Estimates for ideal, clean interfaces

- L10 MnPt(110)/hexagonal Si3N4(10-10) interface: ML-estimated r2SCAN+rVV10 (remark: this method failed a lab check: work of separation) ideal work of separation 2.6 J/m²
- tetragonal NbP(101)/AlB2-type ThNi2(10-11) interface: ML-estimated r2SCAN+rVV10 ideal work of separation 3.64 J/m²
- cubic Yb(111)/rock-salt NaI(100) interface: ML-estimated r2SCAN+rVV10 (remark: this method failed a lab check: work of separation) ideal work of separation 0.33 J/m²
- cubic Si(110)/tetragonal ZnSnP2(110) interface: ML-estimated r2SCAN+rVV10 ideal work of separation 2.48 J/m²
- hexagonal Pr(0001)/hexagonal K3P(10-10) interface: ML-estimated r2SCAN+rVV10 (remark: this method failed a lab check: work of separation) ideal work of separation 0.57 J/m²
- Fm-3m ZrC(100) on Pnma SrH2(100): ML-estimated r2SCAN+rVV10 (remark: this method failed a lab check: work of separation) ideal work of separation 1.27 J/m²
- hexagonal Cd(10-10)/cubic CsPbBr3(110) interface: ML-estimated r2SCAN+rVV10 (remark: this method failed a lab check: work of separation) ideal work of separation 0.3 J/m²
- rhombohedral Ni3Se2(10-11)/cubic Mo3Si(100) interface: ML-estimated r2SCAN+rVV10 ideal work of separation 3.12 J/m²